Estimates for ideal, clean interfaces

Crystal	Functional	Remark	Work of separation [J/m²]
orthorhombic Cu2SnTe3(010)/hexagonal Zr(10-11) stack	estimated r2SCAN+rVV10	-	2.42
rutile-type MgF2(100) covered by Cr(110)	estimated r2SCAN+rVV10	this method failed a lab check: a work of adhesion's change between two substrates	0.59
Cmcm YSi(111) on Pm-3m LaAlO3(110)	estimated r2SCAN+rVV10	this method failed a lab check: work of separation	1.54
bcc Li(110)/D03 Fe3Si(111) stack	estimated r2SCAN+rVV10	-	2.21
cubic HoTe(100)/tetragonal BaNb4O6(001) stack	estimated r2SCAN+rVV10	-	1.87
β′-NbRu(111)/MoSi2-type TaNi2(110) stack	estimated r2SCAN+rVV10	-	4.93
bcc Ta(110)/cubic LaH2(111) stack	estimated r2SCAN+rVV10	-	2.19
cubic Pd13Te3(111)/cubic InSb(111)A stack	estimated r2SCAN+rVV10	this method failed a lab check: work of separation	2.58
fluorite-type CoSi2(110) covered by Sr(111)	estimated r2SCAN+rVV10	this method has passed no lab check, and failed one on pairs that react	2.11
rhombohedral perovskite-type LaAlO3(11−20) covered by Co(0001)	estimated r2SCAN+rVV10	this method failed a lab check: a work of adhesion's change between two substrates	1.36
fcc Co(111)/tetragonal SrCu2O2(100) stack	estimated r2SCAN+rVV10	this method failed a lab check: work of separation	1.4
C2/m TaAs2(20-1) on I4/mmm La2O2Te(101)	estimated r2SCAN+rVV10	this method failed a lab check: work of separation	0.79